Estimates for ideal, clean interfaces

Calculations on cubic CdF2(110) covered by cubic Sr3BiN(110) with surrogate r²SCAN+rVV10 yield a separation work of 1.73 J/m^2.
Calculations on cubic KZnF3(110) covered by cubic Li2Te(110) with surrogate r²SCAN+rVV10 yield a separation work of 0.77 J/m^2.
With surrogate r²SCAN+rVV10, we obtain for cubic ScNiSb(110) covered by tetragonal SrGa4(112) (remark: this method failed a lab check: work of separation) a separation work of 1.79 J/m^2.
With surrogate r²SCAN+rVV10, we obtain for the interface between Os(0001) and ZrSi(210) (remark: this method has passed no lab check, and failed one on pairs that react) an ideal work of separation (W_sep) of 3.94 J/m^2.
Calculations on rhombohedral Sr3V2O8(01-12) covered by tetragonal ZrS(001) with surrogate r²SCAN+rVV10 (remark: this method failed a lab check: work of separation) yield a separation work of 1.04 J/m^2.
Calculations on orthorhombic TlI(001) covered by trigonal Ti2O(0001) with surrogate r²SCAN+rVV10 (remark: this method failed a lab check: work of separation) yield a separation work of 1.47 J/m^2.
With surrogate r²SCAN+rVV10, we obtain for cubic DyNiSb(100) covered by orthorhombic InBr(010) a separation work of 1.16 J/m^2.
Calculations on I4/mcm Mo2B(001) on Pm-3m YZn(100) with surrogate r²SCAN+rVV10 yield a separation work of 3.97 J/m^2.
Calculations on tetragonal AlInAs2(100) [zincblende (110)] covered by cubic Cs2PtCl6(110) with surrogate r²SCAN+rVV10 yield a separation work of 0.32 J/m^2.
With surrogate r²SCAN+rVV10, we obtain for cubic Co(111) covered by tetragonal NbTe4(100) a separation work of 1.51 J/m^2.
Calculations on cubic NiSi2(111) covered by cubic Nb(100) with surrogate r²SCAN+rVV10 yield a separation work of 4.05 J/m^2.
With surrogate r²SCAN+rVV10, we obtain for P21/c Pt5Se4(001) on P6/mmm ZrB2(10-11) a separation work of 2.39 J/m^2.
Calculations on rhombohedral BaTiF6(11-20) covered by hexagonal BaNiO3(11-20) with surrogate r²SCAN+rVV10 yield a separation work of 0.7 J/m^2.
With surrogate r²SCAN+rVV10, we obtain for orthorhombic PdGe(101) covered by orthorhombic Cr3C2(001) a separation work of 3.3 J/m^2.